Approximate values from a learned model for real and hypothetical materials (not first-principles results):

[ML-r2SCAN meta-GGA] Sc3InO6 (R-3): static dielectric constant = 14
[an ML model of a dielectric-dependent hybrid with spin–orbit coupling] Ca0.5Pb0.5TiO3/KTa0.25Sb0.75O3 on SrTiO3(001) (remark: this method failed a lab check): hole barrier from the first layer into the second = 2.0 eV
[ML-r2SCAN meta-GGA] orthorhombic La3Rh3Zn (Cmcm, orthorhombic): plasma frequency = 2.7 eV
[ML-r²SCAN+rVV10 with HSE06 band edges] Pm-3m Pd3Sn(100) on Fm-3m MnO(100) (remark: this method failed a lab check): electron barrier = 1.6 eV
[an ML model of a dielectric-dependent hybrid with spin–orbit coupling] β-Al0.5In0.25Ga1.25O3/β-Al1.25In0.5Ga0.25O3 heterostructure (substrate: β-AlGaO3(010)) (remark: this method failed a lab check): hole barrier from the first layer into the second = 0.2 eV
[ML-r²SCAN with HSE06 band edges] SrU4O8(AsO4)2 (I-42m), U vacancy, in the growth that favours it most (remark: further charges may be stable): formation energy with Fermi level in mid gap = 5.5 eV
[ML-r²SCAN+rVV10] triclinic TaLaO2I4 (P1, triclinic): predicted band gap = 1.6 eV
[ML-r²SCAN+rVV10] monoclinic Rb2Si2MoO6 (C2/m, monoclinic): mean electron effective mass = 2.0 electron masses
[ML-r²SCAN+rVV10] hexagonal Ru (0001) on top of trigonal Ag2BaS2 (10-11) (remark: this method failed a lab check): work of separation = 1.5 J/m²
[ML-r2SCAN meta-GGA] Si in the Ni matrix (T = 650 K): free energy of segregation to grain boundaries = -0.4 eV
[an ML model of the study of adsorption in HSE06 (starting from r²SCAN+rVV10's structures)] Ba2CuAsP (Pmmn), (010) surface: adsorption energy of COOH by HSE06 = -1.1 eV
[ML-r2SCAN meta-GGA] tetragonal Sc5Li4Zn (P4/mmm, tetragonal): bulk modulus = 42 GPa
[ML-r²SCAN+rVV10] K(110) on Ti-ended Ti2SC(0001) (211 MAX structure) (remark: this method failed a lab check): work of separation = 1.2 J/m²
[an ML model of the study of adsorption in HSE06+D4 (starting from r²SCAN's structures)] rhombohedral Sr2Pd2Hg (0001) surface (R-3m, rhombohedral): adsorption energy of O by HSE06+D4 = -1.2 eV
[ML-r²SCAN+rVV10 on a learned potential's paths] tetragonal Li2AlSe3 (P-4, tetragonal), V_Li migration, ion charge: 1, path: the easiest: migration barrier = 0.4 eV
[ML-r2SCAN meta-GGA] amorphous Te43Ta31Ti20Zr6 oxide (remark: a learned potential made the glass): static dielectric constant = 22